Estimates, from a fitted model

# ML-estimated thermal conductivity [W m⁻¹ K⁻¹]; ML-estimated highest phonon frequency [cm⁻¹]; ML-estimated formation energy [eV/atom]
Ba<sub>2</sub>NbGaN<sub>4</sub> 2.93 841 -1.06
RbCs<sub>1.72</sub>Sn<sub>0.28</sub>S<sub>4</sub> 0.51 467 -1.07
Fe5Lu3O12 5.8 728 -2.56
Yb<sub>1.4</sub>Sc<sub>0.6</sub>Ge<sub>2</sub>O<sub>7</sub> 3.51 910 -2.86
BiCuMg 25.9 206 -0.17
R3m SiSSe 4.43 592 -0.70
OsAuSe 7.5 248 0.02
Ni<sub>0.9</sub>Fe<sub>0.1</sub>O 13.0 508 -1.30
Zr<sub>0.97</sub>Te<sub>0.03</sub>Br<sub>3.23</sub> 0.94 269 -1.62
Rb<sub>9</sub>BiTe<sub>6</sub> 0.53 141 -1.02
BaTe<sub>5</sub> 1.52 153 -0.67
Na2GdLuF8 3.15 454 -3.98
Ag<sub>2</sub>PbO<sub>3</sub> 1.49 551 -0.53
Na<sub>2</sub>Zn<sub>2</sub>IF<sub>11</sub> 0.98 592 -2.32
NaAlS<sub>2</sub> 3.18 479 -1.47
indium(III) chloride (Pnma, orthorhombic) 1.65 309 -1.40
Ni0.765Co0.255O2 11.7 706 -0.90
titanium orthosilicate 6.1 1041 -3.20
CsEu2Ag5Se3S3 0.497 267 -0.99
Ba<sub>3</sub>As<sub>3</sub>ClO<sub>10</sub> (Pnma, orthorhombic) 1.76 914 -2.38
SrLu1.92Al0.08O4 2.17 668 -3.66
EuSeClO3 2.56 720 -2.16
Rb<sub>8</sub>SiO<sub>6</sub> 0.83 670 -1.82
Dy<sub>2</sub>HfO<sub>5</sub> 4.26 734 -3.88